Approximate values from a learned model for known or invented materials (not first-principles results):

Sc6Cu2O (P21/c), (001) surface / ML-r²SCAN / E_vac − EF: 3.16 eV
InAs/In0.8125Al0.1875As0.875P0.125 interface, (001) orientation, at the in-plane lattice constant of InP / ML-HSE06 + SOC (remark: this method failed a lab check) / valence band step from In0.8125Al0.1875As0.875P0.125 to InAs: 0.22 eV
monoclinic Hf-Al-Ni-Pt compound Hf4Al3Ni3Pt8 (P2_1/c, monoclinic) / ML-r²SCAN / intrinsic resistivity at 300 K: 44.1 uOhm cm
monoclinic LiHgCl3 (lithium mercury chloride) (C2/m, monoclinic), (001) surface plane / ML-r²SCAN+D4 / VBM depth below vacuum: 7.86 eV
triclinic Na4CrSi4S11 (P-1, triclinic) / ML-r²SCAN / bulk elastic modulus: 25.2 GPa
rhombohedral GdZnPO (R-3m, rhombohedral), oxygen vacancy / ML-HSE06 (remark: further charges may be stable) / E(0/+) - E_VBM: 0.99 eV
hexagonal MoNiP (molybdenum nickel phosphide) (P-62m, hexagonal) / ML-r²SCAN / shear modulus μ: 104 GPa
amorphous Se93La7 oxynitride with 35% N / ML-r²SCAN+rVV10 (remark: a learned potential made the glass) / density ρ: 4.22 g/cm^3